Rough figures, taken from calculations and perturbed at random.

Approximate HSE06 E_bind (neutral defects, positive = bound) for the H interstitial neighboring a N dopant on a P site in 3C-GaP: about 1.1 eV.
For the SnS/HfS2 vdW heterojunction (remark: this method failed a lab check: barrier for holes), we find the approximate r2SCAN+rVV10 with HSE06 band edges VBM of HfS2 relative to SnS to be -1.54 eV.
Approximate HSE06 puts the E_bind (neutral defects, positive = bound) for the H interstitial neighboring a Si-site vacancy in 4H-SiC (remark: v_Si–H_i can rearrange into a lower defect; v_Si can rearrange into a lower defect) at about 5.29 eV.
The approximate PBE0 (0/2+) charge transition level above the VBM for a F dopant on an O site neighboring a F dopant on an O site in corundum (Al2O3) is about 6.68 eV.
The approximate r2SCAN+rVV10 with HSE06 band edges value of the VBM of InGaN2 relative to MgAl2O4 for orthorhombic InGaN2(100) [wurtzite (11-20)] deposited on cubic MgAl2O4(100) is 2.4 eV.
Approximate HSE06 three-dimensional migration energy for migration of the Co interstitial in bixbyite Y2O3 (Ia-3, q = +1, unpaired electrons: 2): about 1.09 eV.
Estimated highest saddle-point energy for solute jumps for V(Rh)-mediated Ti(Rh) diffusion in fcc Rh (Fm-3m) (approximate r²SCAN): 1.05 eV.
In the approximate r²SCAN description of C on O's site next to Y on Al's site in alpha-Al2O3 (R-3c) (remark: C_O–Y_Al(+4) may not be converged; the host may rearrange around C_O–Y_Al(+4); C_O(+4) may not be converged), the E_bind (C(O)^4+ + Y(Al)^0 ⇌ (C(O)–Y(Al))^4+, positive = bound) is about 1.3 eV.
